Estimates, from a fitted model

Columns: ML-estimated static dielectric constant ε(0); ML-estimated Debye temperature θ_D [K]
TiH2C2O6: 9.0 390
K2TcBr6: 8.0 140
Rb3PrSn3SF10: 12.6 210
InMn2NbO6: 21.5 460
HoZrO3: 17.9 440
Dy2SrMnO5: 18.7 380
LiBrO3: 6.6 320
monoclinic potassium metagermanate (K2GeO3) (No. 14): 7.1 330
CaYCoO4: 15.3 500
LaSeC6H6NO8: 6.5 290
Zn5.55GaSn0.45S8: 9.0 310
monoclinic Mg2As1.9P0.1O7 (No. 12): 8.3 540
Ni3(SbO4)2: 10.1 520
Gd3Cu2Sb3S14: 19.9 260
GeC: 10.1 740
HAgWO4: 11.1 190